Estimates, from a fitted model

# ML-estimated band gap [eV]; ML-estimated formation enthalpy [eV/atom]; ML-estimated compression modulus [GPa]; ML-estimated static dielectric constant; ML-estimated point of fusion [K]
aluminum iron oxide Al1.96Fe0.04O3, 5.19 -3.43 234 10.0 2135
Ga0.22Cd0.55Sb0.45Te0.78, 0.75 -0.32 33.1 19.8 921
europium platinum tin selenide EuPtSnSe4, 1.35 -0.97 41.3 15.9 1153
P6/mcc Be3EuAlSi6O18, 5.40 -3.22 148 6.0 1885
copper indium aluminum telluride CuIn0.99Al0.01Te2, 0.99 -0.34 42.4 12.3 1065
RbSb3O5, 3.06 -1.60 27.2 11.1 934
CoC1.25Ge0.75S2N2, 2.95 0.01 23.0 7.2 766
Cu2ZnSn0.78Ge0.22Se4, 1.05 -0.48 62 12.3 1113
tin copper oxide Sn0.9Cu0.1O2, 3.48 -1.86 197 13.0 1790
TaHS2O7, 4.46 -1.75 24.7 12.4 778
dysprosium terbium oxide Dy1.5Tb0.5O3, 4.73 -3.87 149 13.0 2569
Sb2Se2IAs, 1.16 -0.17 24.9 49.5 724
TlAsSeS3, 1.88 -0.20 21.5 13.7 684
S0.86Te0.14, 2.21 -0.01 11.7 8.7 457
CaKAsS4, 2.77 -1.13 23.0 9.6 966
CsAsSO2, 3.12 -1.38 13.7 7.1 649
KHgSmS3, 2.92 -1.47 36.7 13.7 1258
CuHg(CN)4, 3.89 0.44 31.8 3.58 588
PrDy2BSeO5, 3.02 -3.33 107 15.6 1927
potassium gallium cadmium sulfide KGa5Cd4S12, 2.94 -0.93 38.0 9.5 1238
GaCu4Se8, 0.85 -0.28 52 12.7 908
gadolinium cobalt nickel oxide GdCo0.92Ni0.08O2.968, 1.37 -2.59 178 18.7 1967
strontium europium zirconium sulfide SrEuZr2S6 (Pnma, orthorhombic), 1.19 -2.10 70 29.5 1687
lithium erbium zinc oxide Li21ErZn8O20, 4.69 -2.11 92 9.4 1416